Values estimated by a neural network for known or invented materials (not simulated directly).

ML-r2SCAN+rVV10 with HSE06 band edges run on aluminium thiophosphate (AlPS4) (P-42c, tetragonal), Cl_S center (remark: further charges may be stable) finished: acceptor level (0/−) above Ev = 2.00 eV
ML-r2SCAN+rVV10 run on AlSiS (R-3m), temperature: 300 finished: Tr(κL)/3 of the isotopically pure material at room temperature (BTE, r2SCAN functional) = 32.0 W m⁻¹ K⁻¹
ML-HSE06 run on Mg2Be4Se3S3 (P-4m2), (112) surface, from the bulk band edges finished: valence band maximum below the vacuum level = 6.44 eV
ML-HSE06 run on SrAl4S7 (Pmn21, orthorhombic) finished: predicted energy band gap = 4.38 eV
ML-r2SCAN+rVV10 with HSE06 band edges run on cubic CdS (110) on a ZnGa2Se4 (100) substrate finished: valence band discontinuity ΔEv (positive if higher in CdS) = -0.10 eV
ML-r2SCAN run on Mn3CoP3 (Pnma), (010) surface finished: surface energy σ = 1.35 J m-2
ML-r2SCAN+rVV10 run on FeSb2Se4 (R-3m, rhombohedral), (01-15) slab finished: valence band maximum below the vacuum level = 4.64 eV
ML-r2SCAN with HSE06 band edges run on Al2HgSiSe4 (Pmn21), Co on Si's site (remark: further charges may be stable) finished: acceptor level (0/−) above Ev = 0.66 eV
ML-r2SCAN with HSE06 band edges run on La2CoCrO6 (R-3m, rhombohedral), Co_La center (remark: further charges may be stable) finished: donor level (+/0) above Ev = 0.74 eV
ML-r2SCAN run on HgCdSi2As4 (I-4, tetragonal), (110) slab finished: surface energy σ = 0.60 J m-2
ML-RPBE run on CsRbTlBi (Imm2, orthorhombic), (010) slab finished: DFT (RPBE) adsorption energy for N* = 1.62 eV
ML-r2SCAN+rVV10 run on melt-quenched amorphous hafnium silicon aluminum oxide (Hf0.69Si0.23Al0.08O1.96) (remark: a learned potential made the glass) finished: dens. = 7.36 g cm⁻³
ML-r2SCAN run on Cu5Co2Al (I4/mmm, tetragonal) finished: predicted energy band gap = 0.00 eV
ML-r2SCAN run on Mn3Ni2Ag (P4/nmm) finished: predicted energy band gap = 0.00 eV
ML-r2SCAN run on Ag6TiF12 (P63mc) finished: bulk modulus B = 60 GPa
ML-r2SCAN+rVV10 with HSE06 band edges run on P21/c La2SiO5(10-1) on Fm-3m GeTe(110) finished: valence band discontinuity ΔEv (positive if higher in La2SiO5) = -3.46 eV